Neural-network predictions

ML-r2SCAN predicts that Sr2Ni3OSb4 (#115) has an imaginary part of the interband dielectric function at 5 eV of 7.92.

ML-r2SCAN gives YMnRuGe (F-43m) an imaginary part of the interband dielectric function at 5 eV of 9.7.

ML-r2SCAN predicts that TaZnVSb (#216) has an imaginary part of the interband dielectric function at 5 eV of 11.8.

ML-r2SCAN gives Hf3Th4ZrS12 (P21/m) an imaginary part of the interband dielectric function at 5 eV of 7.76.

ML-r2SCAN predicts that Sc3RuGa3Ge2 (#139) has an imaginary part of the interband dielectric function at 5 eV of 10.5.

ML-r2SCAN gives PdIn2Au (P4/mmm) an imaginary part of the interband dielectric function at 5 eV of 5.26.

ML-r2SCAN predicts that Y3SbIr2In3 (#189) has an imaginary part of the interband dielectric function at 5 eV of 8.01.

ML-r2SCAN gives Ca2TlCdPd4 (#225) an imaginary part of the interband dielectric function at 5 eV of 5.27.